YGeO3 in Cc, (22-1) surface; ML-r2SCAN meta-GGA; surface energy 0.94 J/m2
Zn0.375Cd0.625S0.0625Se0.9375/Al0.6875Ga0.3125As0.5Sb0.5 on GaSb(001); ML-HSE06+SOC (remark: this method failed a lab check); electron barrier from the first layer into the second 0.80 eV
RaHf(AmO3)2 in R-3; ML-r2SCAN meta-GGA; static permittivity 23.6
ML zirconium nitride chloride/silver (111) interface; ML-r²SCAN+rVV10; unrelaxed work of separation 0.42 J/m²
ZnSi3AgPd3 in Pma2; ML-r2SCAN meta-GGA; phonon-limited resistivity at 300 K 20.8 μΩ cm
IrNi6Cr in P4/mmm; ML-r2SCAN meta-GGA; shear modulus 103 GPa
lithium tetraselenophosphate in Pmn21; ML-r2SCAN meta-GGA; static permittivity 6.8
Hg2As9P3N20O2 in P1, (-111) face; ML-r2SCAN meta-GGA; ionization energy 5.53 eV
Cu3CaI4 in Pmn21, H(i); an ML model of the study of a defect (r²SCAN, against HSE06's band edges) (remark: further charges may be stable); defect's formation energy in mid-gap, under the growth that favours it 1.13 eV
LaGe on ZnS(110); ML-r²SCAN with HSE06 band edges (remark: this method failed a lab check); electron barrier 0.89 eV
Ba5V3Se12F in P63/m; ML-r²SCAN+rVV10; predicted band gap 1.35 eV
Hf5Te4 in I4/m; ML-r2SCAN meta-GGA; phonon-limited resistivity at 300 K 72 μΩ cm
Fe2Sr3 in R-3, vacancy-mediated Sr self-diffusion, path: the easiest; ML-r²SCAN on a learned potential's paths; migration barrier 0.39 eV
Fe6In5Al2Ti4Ta2 in I-4m2, (1110) face; ML-r2SCAN meta-GGA; surface energy 1.81 J/m2
Pt in Fm-3m, dilute Rh solute; ML-r2SCAN meta-GGA; heat of solution from its element -0.20 eV
PdSiF6 in P3121, 300 K; ML-r2SCAN meta-GGA; isotopically pure lattice thermal conductivity 4.6 W/(m K)